README: all listed values are machine-learned estimates of what the stated method would give and should not be cited as calculations or measurements. Some random noise has been added.

Based on ML-HSE06, the neutral binding energy (referenced to the two isolated neutral defects, positive if pairing is favoured) for the nearest-neighbour pair of the Zr_Si substitutional defect and Au at a site normally held by Ge in SiGe, ordered as zinc blende (the real alloy is random) is estimated at 1.20 eV.
The ML-r2SCAN prediction for the segregation energy (best interface site versus semiconductor bulk, negative values favour pile-up) of the Bi/Si(001) heterointerface hosting an extra Hf atom between lattice sites (remark: an idealized interface) is about -0.85 eV.
Q: What is the ML-r2SCAN relaxed film-substrate work of separation for the Ta(110)-on-YTaO4(010) (M′-fergusonite structure) interface carrying S impurities at 1.9e14 cm⁻² (remark: not checked against measurements)? A: 1.1 J/m².
We consider Al occupying one Si site at the Si(001) face beneath a layer of AuSn (remark: an idealized interface), for which the ML-r2SCAN dopant segregation energy is -1.5 eV.
Our ML-r2SCAN estimate of the dopant segregation energy (best interface site relative to the semiconductor interior, negative if the interface is preferred) for the Be_Si substitutional defect at the interface of La (fcc) on Si(111) (remark: an idealized interface) is -1.8 eV.
What does ML-HSE06 give for the complex binding energy (sum of the two neutral formation energies minus that of the neutral pair) of one Li atom in place of a host Ge atom as a nearest neighbour of one Na atom in an interstitial position in SiGe? about 1.8 eV.
